Task: estimate the ML-r²SCAN result for amorphous Ni₀.₅₄W₀.₄₆ (remark: a learned potential made the glass; the modulus is about 15% above a fully relaxed glass's).
Answer: Young modulus 184 GPa

Q: What does ML-r2SCAN+rVV10 give for amorphous Sn61Hf24Co15 oxide (remark: a learned potential made the glass)?
A: The Young modulus is 130 GPa.

Q: What does ML-r2SCAN+rVV10 give for amorphous Hf52Lu43Si5 oxynitride with 62% N (remark: a learned potential made the glass)?
A: The Young modulus is 145 GPa.

Task: estimate the ML-r2SCAN+rVV10 result for amorphous Hf₀.₀₅As₀.₃₇Se₀.₅₈ (remark: a learned potential made the glass).
Answer: Young modulus 16.7 GPa

Q: What does ML-r2SCAN+rVV10 give for amorphous W58In32Ga10 oxide (remark: a learned potential made the glass)?
A: The Young modulus is 49.9 GPa.

Q: What does ML-r2SCAN+rVV10 give for amorphous Ge₀.₀₇As₀.₁₂Se₀.₈₁ (remark: a learned potential made the glass)?
A: The Young modulus is 12.7 GPa.

Task: estimate the ML-r2SCAN+rVV10 result for amorphous Ti₀.₄₁Hf₀.₃₃As₀.₂₆ (remark: a learned potential made the glass).
Answer: Young modulus 124 GPa

Task: estimate the ML-r²SCAN result for amorphous Ca₀.₇₈Al₀.₁₅Ti₀.₀₅Pd₀.₀₂ (remark: a learned potential made the glass; the modulus is about 15% above a fully relaxed glass's).
Answer: Young modulus 20.7 GPa

Task: estimate the ML-r2SCAN+rVV10 result for amorphous Sn₀.₅₉W₀.₁₉Zn₀.₁₁Al₀.₁₁O₂.₀₂₅ (remark: a learned potential made the glass).
Answer: Young modulus 106 GPa

Q: What does ML-r2SCAN+rVV10 give for amorphous Si₀.₅₈Zr₀.₃₆B₀.₀₆O₁.₉₇ (remark: a learned potential made the glass)?
A: The Young modulus is 73 GPa.

Task: estimate the ML-r2SCAN+rVV10 result for amorphous Sb7Te81Se12 (remark: a learned potential made the glass).
Answer: Young modulus 19.1 GPa

Q: What does ML-r2SCAN+rVV10 give for amorphous In18Sn47Te29S6 (remark: a learned potential made the glass)?
A: The Young modulus is 33.8 GPa.

Q: What does ML-r2SCAN+rVV10 give for amorphous Hf53Ge18Ti15Zr14 oxide (remark: a learned potential made the glass)?
A: The Young modulus is 127 GPa.

Task: estimate the ML-r2SCAN+rVV10 result for amorphous As₀.₃Te₀.₄₈Se₀.₂₂ (remark: a learned potential made the glass).
Answer: Young modulus 17.5 GPa

Q: What does ML-r2SCAN+rVV10 give for amorphous Ge₀.₁₁Sb₀.₄₈Te₀.₄₁ (remark: a learned potential made the glass)?
A: The Young modulus is 24.5 GPa.

Task: estimate the ML-r2SCAN+rVV10 result for amorphous Zr₀.₇₆Ta₀.₁₈Nb₀.₀₆O₂.₁₂ (remark: a learned potential made the glass).
Answer: Young modulus 128 GPa

Task: estimate the ML-r2SCAN+rVV10 result for amorphous Ni49Hf30P21 oxynitride with 22% N (remark: a learned potential made the glass).
Answer: Young modulus 113 GPa

Q: What does ML-r2SCAN+rVV10 give for amorphous Si₀.₂₆Se₀.₅₇S₀.₁₇ (remark: a learned potential made the glass)?
A: The Young modulus is 11.4 GPa.

Task: estimate the ML-r2SCAN+rVV10 result for amorphous Si23Ge15Te32Se30 (remark: a learned potential made the glass).
Answer: Young modulus 17.4 GPa

Q: What does ML-r²SCAN give for amorphous Fe₀.₅₈Co₀.₁₁Ti₀.₀₇B₀.₂₄ (remark: a learned potential made the glass; the modulus is about 15% above a fully relaxed glass's)?
A: The Young modulus is 182 GPa.

Q: What does ML-r2SCAN+rVV10 give for amorphous Cu₀.₀₈Si₀.₅₉H₀.₃₃ (ρ = 2.025 g/cm³) (remark: a learned potential made the glass)?
A: The Young modulus is 73 GPa.

Q: What does ML-r2SCAN+rVV10 give for amorphous Al58Si33In9 oxynitride with 46% N (remark: a learned potential made the glass)?
A: The Young modulus is 174 GPa.

Q: What does ML-r2SCAN+rVV10 give for amorphous Hf97Zr3 oxide (remark: a learned potential made the glass)?
A: The Young modulus is 152 GPa.

Task: estimate the ML-r2SCAN+rVV10 result for amorphous Ti₀.₅₂Ge₀.₃₃K₀.₁₅O₁.₇₇₅ (remark: a learned potential made the glass).
Answer: Young modulus 71 GPa

Q: What does ML-r2SCAN+rVV10 give for amorphous Hf56Si29Ti10Al5 oxide (remark: a learned potential made the glass)?
A: The Young modulus is 113 GPa.

Q: What does ML-r2SCAN+rVV10 give for amorphous N56Mg38Y6 oxide (remark: a learned potential made the glass)?
A: The Young modulus is 61 GPa.

Task: estimate the ML-r2SCAN+rVV10 result for amorphous B62Ti38 oxynitride with 22% N (remark: a learned potential made the glass).
Answer: Young modulus 90 GPa

Q: What does ML-r2SCAN+rVV10 give for amorphous Sn63Bi24Zn13 oxide (remark: a learned potential made the glass)?
A: The Young modulus is 97 GPa.

Q: What does ML-r2SCAN+rVV10 give for amorphous B–C (60 at.% B and 40 at.% C, ρ = 2.981 g/cm³) (remark: a learned potential made the glass)?
A: The Young modulus is 559 GPa.

Q: What does ML-r2SCAN+rVV10 give for amorphous lanthanum hafnium oxynitride (Hf/(La+Hf) = 0.34, N/(N+O) = 0.33) (remark: a learned potential made the glass)?
A: The Young modulus is 89 GPa.

Task: estimate the ML-r2SCAN+rVV10 result for amorphous Hf₀.₄₂Ti₀.₃₅Zr₀.₂₃O₂ (remark: a learned potential made the glass).
Answer: Young modulus 137 GPa

Q: What does ML-r2SCAN+rVV10 give for amorphous W52Hf26P22 oxynitride with 36% N (remark: a learned potential made the glass)?
A: The Young modulus is 99 GPa.